Machine-learning estimates for possibly hypothetical materials:

AlCo₃Ta (#221); ML-r²SCAN; reflectance R(λ_dip): 46.0 %
AlSr₃Si₃ (#12); ML-r²SCAN; reflectance R(λ_dip): 39.6 %
Sn₂NiSrGe (#107); ML-r²SCAN; reflectance R(λ_dip): 53.6 %
MnPd4Au (Cmmm); ML-r²SCAN; reflectance R(λ_dip): 56.0 %
ScPd₅Sr₂ (#107); ML-r²SCAN; reflectance R(λ_dip): 43.8 %
RhPdBa (#129); ML-r²SCAN; reflectance R(λ_dip): 42.8 %
Pd₂As₃ (#62); ML-r²SCAN; reflectance R(λ_dip): 53.5 %
Al₃PdHf₃Si₂ (#189); ML-r²SCAN; reflectance R(λ_dip): 47.7 %
AuPd3Al4 (P4/mmm); ML-r²SCAN; reflectance R(λ_dip): 38.3 %
Y14Mg16BeAl7In2 (R-3m); ML-r²SCAN; reflectance R(λ_dip): 55.0 %
In₃Au₃Y₂Sc (#157); ML-r²SCAN; reflectance R(λ_dip): 47.6 %
Sr4ZrNi3Sb6Rh (Pmm2); ML-r²SCAN; reflectance R(λ_dip): 34.9 %